Surrogate-model predictions for possibly hypothetical materials (not first-principles results):

At the ML-r²SCAN+rVV10 with HSE06 band edges level, ML BiOI contacted by In(001) (remark: this method failed a lab check) shows an n-type SBH of -0.42 eV.
At the ML-r²SCAN+rVV10 with HSE06 band edges level, ML WSSe (S side down) contacted by NiSi2(110) (remark: this method failed a lab check) shows an n-type SBH of 0.87 eV.
At the ML-r²SCAN+rVV10 with HSE06 band edges level, ML MoSi2N4 contacted by ZrN(100) (remark: this method failed a lab check) shows an n-type SBH of -0.14 eV.
According to ML-r²SCAN+rVV10 with HSE06 band edges, monolayer HfSe2 on Y(0001) (remark: this method failed a lab check) has an n-type SBH of 0.17 eV.
At the ML-r²SCAN+rVV10 with HSE06 band edges level, ML SnSe2 contacted by Al(110) (remark: this method failed a lab check) shows an n-type SBH of 0.43 eV.
At the ML-r²SCAN+rVV10 with HSE06 band edges level, ML Sb2Te3 contacted by NiSi2(110) (remark: this method failed a lab check) shows an n-type SBH of -0.12 eV.
At the ML-r²SCAN+rVV10 with HSE06 band edges level, ML MoS2 contacted by PtTe2 (remark: this method failed a lab check) shows an n-type SBH of 0.35 eV.
According to ML-r²SCAN+rVV10 with HSE06 band edges, ML SnSe contacted by PdBi2 (remark: this method failed a lab check) has an n-type SBH of 0.60 eV.
According to ML-r²SCAN+rVV10 with HSE06 band edges, monolayer SnS2 on Al(111) (remark: this method failed a lab check) has an n-type SBH of 0.88 eV.
At the ML-r²SCAN+rVV10 with HSE06 band edges level, ML Sb2Te3 contacted by NiTe2 (remark: this method failed a lab check) shows an n-type SBH of 0.04 eV.
At the ML-r²SCAN+rVV10 with HSE06 band edges level, ML WS2 contacted by Y(0001) (remark: this method failed a lab check) shows an n-type SBH of 0.57 eV.
According to ML-r²SCAN+rVV10 with HSE06 band edges, ML BiOI contacted by NbN(100) (remark: this method failed a lab check) has an n-type SBH of -0.77 eV.
At the ML-r²SCAN+rVV10 with HSE06 band edges level, ML SnS2 contacted by RuAl(110) (remark: this method failed a lab check) shows an n-type SBH of 0.77 eV.
According to ML-r²SCAN+rVV10 with HSE06 band edges, ML PdS2 contacted by NbSe2 (remark: this method failed a lab check) has an n-type SBH of 1.49 eV.
At the ML-r²SCAN+rVV10 with HSE06 band edges level, ML antimonene contacted by Pt(100) (remark: this method failed a lab check) shows an n-type SBH of 0.99 eV.
At the ML-r²SCAN+rVV10 with HSE06 band edges level, monolayer MoTe2 on Ag(110) (remark: this method failed a lab check) shows an n-type SBH of 0.40 eV.
According to ML-r²SCAN+rVV10 with HSE06 band edges, ML GaTe contacted by V(100) (remark: this method failed a lab check) has an n-type SBH of 1.21 eV.
According to ML-r²SCAN+rVV10 with HSE06 band edges, ML Bi2Te3 contacted by Pt3Sn(111) (remark: this method failed a lab check) has an n-type SBH of -0.49 eV.
According to ML-r²SCAN+rVV10 with HSE06 band edges, ML GaTe contacted by Ta(111) (remark: this method failed a lab check) has an n-type SBH of 1.22 eV.
At the ML-r²SCAN+rVV10 with HSE06 band edges level, monolayer SnS on W(110) (remark: this method failed a lab check) shows an n-type SBH of 0.90 eV.
At the ML-r²SCAN+rVV10 with HSE06 band edges level, monolayer Bi2Te3 on AuAl2(111) (remark: this method failed a lab check) shows an n-type SBH of -0.87 eV.
At the ML-r²SCAN+rVV10 with HSE06 band edges level, ML BiOI contacted by NbSe2 (remark: this method failed a lab check) shows an n-type SBH of 0.89 eV.
According to ML-r²SCAN+rVV10 with HSE06 band edges, ML InSe contacted by ZrSiSe (remark: this method failed a lab check) has an n-type SBH of 0.83 eV.
According to ML-r²SCAN+rVV10 with HSE06 band edges, ML SnO contacted by Ir(110) (remark: this method failed a lab check) has an n-type SBH of 2.10 eV.